Q: What does ML-r2SCAN meta-GGA give for the Na_S + S_Na antisite pair in orthorhombic Na7LiS2O10 (Amm2) (charge: 0)?
A: The energy to exchange two nearby atoms is 5.0 eV.

Q: What does ML-DD-RSH-CAM give for a Sn vacancy defect (VSn) in trigonal barium indium tin hydride (BaInSnH) (P3m1) (remark: further charges may be stable)?
A: The transition level above valence band (0/-1) is 0.4 eV.

Q: What does ML-DD-RSH-CAM give for a F antisite on the P site (FP) in tetragonal BaMgPF (P4/nmm) (remark: further charges may be stable)?
A: The transition level above valence band (+1/0) is 1.9 eV.

Q: What does ML-r2SCAN meta-GGA give for Lu2O3–La2O3 glass (72 mol% Lu2O3, 28 mol% La2O3) (remark: a learned potential made the glass)?
A: The static dielectric constant is 18.

Task: estimate the ML-r2SCAN meta-GGA result for amorphous tin-tellurium-selenium (25 at.% Sn, 54 at.% Te and 21 at.% Se) (remark: a learned potential made the glass).
Answer: static dielectric constant 31

Task: estimate the ML-HSE06+SOC result for the In0.8125Al0.0625Ga0.125P–Si1−xGex (x = 0.34375) heterointerface, (110) orientation, at the in-plane lattice constant of GaAs (remark: this method failed a lab check).
Answer: hole barrier from the first layer into the second -0.4 eV

Task: estimate the ML-r2SCAN meta-GGA result for rhombohedral sodium lithium aluminum fluoride (Na11LiAl4F24) (R-3) (remark: without LO-TO splitting).
Answer: top optical phonon 659 cm-1

Q: What does ML-HSE06+SOC give for the GaSb–In0.875Ga0.125As0.875Sb0.125 heterointerface, (001) orientation, at the in-plane lattice constant of AlP (remark: this method failed a lab check)?
A: The electron barrier from the first layer into the second is -0.5 eV.

Task: estimate the ML-r2SCAN+U result for rhombohedral Sr2ZnTeO6 (R-3).
Answer: mean electron mass 0.3 m_e

Q: What does ML-r2SCAN+rVV10 give for monoclinic La3Sb3N (C2/m)?
A: The energy of formation is -1.3 eV/atom.

Task: estimate the ML-r2SCAN, quasi-harmonic to first order result for tetragonal Zn2SeTe (P-4m2).
Answer: mean linear thermal expansion at 300 K by r2SCAN 8 10⁻⁶/K

Task: estimate the ML-HSE06+SOC result for the AlxGa1−xP (x = 0.8125)–In0.0625Ga0.9375As0.3125P0.6875 heterointerface, (110) orientation, at the in-plane lattice constant of GaP (remark: this method failed a lab check).
Answer: electron barrier from the first layer into the second 0.4 eV

Task: estimate the ML-r2SCAN meta-GGA result for Sc3Ru3SiAs2 (P-62m).
Answer: predicted band gap 0.0 eV

Q: What does ML-r2SCAN meta-GGA give for Cd in the Pt matrix (T = 750 K)?
A: The free energy of segregation to grain boundaries is -0.2 eV.

Task: estimate the ML-r2SCAN+U result for rhombohedral Li7Fe8Cu5As7Rh6O41 (R3).
Answer: predicted band gap 0.8 eV

Q: What does ML-r2SCAN+rVV10 give for Tl(0001) on Bi2O3(010) (bismite structure) (remark: this method failed a lab check)?
A: The work of separation is 0.4 J/m².

Q: What does ML-r2SCAN meta-GGA give for the C_P + P_C antisite pair in hexagonal Hf4CP2 (P-62m) (charge: 0)?
A: The energy to exchange two nearby atoms is 2.3 eV.

Task: estimate the ML-r2SCAN+rVV10 result for cubic CoAl(100) deposited on rutile RuO2(110) (remark: this method failed a lab check).
Answer: work of separation 4.2 J/m²

Task: estimate the ML-r2SCAN meta-GGA result for crystalline CrMo on amorphous HfO2 with 4.5 O/nm² between them (remark: a learned potential made the glass; this method failed a lab check).
Answer: effective work function 4.2 eV

Task: estimate the ML-HSE06+SOC result for the Al0.25Ga0.75As0.6875P0.3125–InP heterointerface, (001) orientation, at the in-plane lattice constant of GaAs0.75Sb0.25 (remark: this method failed a lab check).
Answer: electron barrier from the first layer into the second -0.4 eV

Task: estimate the ML-r2SCAN+rVV10 result for monoclinic Cu3Bi4Te5S3 (C2).
Answer: energy of formation -0.2 eV/atom

Task: estimate the ML-r2SCAN meta-GGA result for Mo3P on Si(001), with segregated Er.
Answer: interface energy 0.6 J/m²

Q: What does ML-HSE06 hybrid DFT give for monoclinic rubidium thallium vanadium fluoride (Rb2TlV3F12) (C2)?
A: The predicted band gap is 3.0 eV.

Q: What does ML-r2SCAN+rVV10 give for C12H14Cl10O (P-1)?
A: The mean electron mass is 6 m_e.